These calculated values have been blurred a little, so none is exact

According to approximate HSE06, a pair made of hafnium-site magnesium and a vacant oxygen site in monoclinic hafnia has a (2-/-) defect level above the top of the valence band of 5.16 eV.
According to approximate HSE06, a pair made of oxygen-site fluorine and hafnium-site titanium in monoclinic ordered Hf0.5Zr0.5O2 (space group No. 7) (atomically ordered alloy) has a binding energy (F_O^{+} + Ti_Hf^{2-} → (F_O–Ti_Hf)^{-}, positive = bound) of 0.62 eV.
At the approximate r2SCAN level, Mn migration by the interstitial mechanism in Al2O3 (space group R-3c) (corundum, charge +1) (remark: At the highest saddle the closed shell isn't the lowest electronic state; If the spin changes on the way, to 4 unpaired electrons, the barrier in r2SCAN could be as low as 2.69 eV; If the spin changes on the way, to 4 unpaired electrons, the barrier in HSE06 could be as low as 2.47 eV; If the spin changes on the way, to 2 unpaired electrons, the barrier in r2SCAN in the smaller cell could be as low as 3.43 eV) shows an E_m in the (0 0 1) plane of 3.83 eV.
According to approximate HSE06, a pair made of aluminum-site titanium and aluminum-site yttrium in wurtzite aluminum nitride (space group No. 186) has a (0/+) defect level above the top of the valence band of 3.18 eV.